ML-r2SCAN gives FeMo on a-SiO₂ (remark: a learned potential made the glass; this method failed a lab check) an effective work function of 4.1 eV.
ML-r2SCAN predicts that crystalline W₃Y on a-HfO₂ (remark: a learned potential made the glass; this method failed a lab check) has an effective work function of 3.6 eV.
ML-r2SCAN predicts that crystalline Mo₃HfN₄ on a-Al₂O₃ (remark: a learned potential made the glass; this method failed a lab check) has an effective work function of 3.5 eV.
ML-r2SCAN gives crystalline MoAlN2 on amorphous ZrO2 (remark: a learned potential made the glass; this method failed a lab check) an effective work function of 3.7 eV.
ML-r2SCAN predicts that crystalline TaTiN₂ on a-SiO₂ (remark: a learned potential made the glass; this method failed a lab check) has an effective work function of 4.8 eV.
ML-r2SCAN predicts that Mo₃Ru on a-ZrO₂ (remark: a learned potential made the glass; this method failed a lab check) has an effective work function of 4.1 eV.
ML-r2SCAN predicts that RuZn on amorphous Al2O3 (remark: a learned potential made the glass; this method failed a lab check) has an effective work function of 3.9 eV.
ML-r2SCAN gives HfSc on a-SiO₂ (remark: a learned potential made the glass; this method failed a lab check) an effective work function of 3.4 eV.